These calculated values have been blurred a little, so none is exact

Q: What does approximate HSE06 give for Sn replacing an In atom next to a missing In atom in zinc-blende InP (remark: Sn_In–v_In can rearrange into a lower defect)?
A: The -1/-2 level below the conduction band minimum is 0.28 eV.

Q: What does approximate HSE06 give for substitutional Mg on the Al site and Ge occupying one Al site side by side in α-Al2O3 in R-3c (remark: some electrons of Ge_Al–Mg_Al(-3) may be the host's own)?
A: The CBM-referenced depth of ε(-2/-3) is 0.18 eV.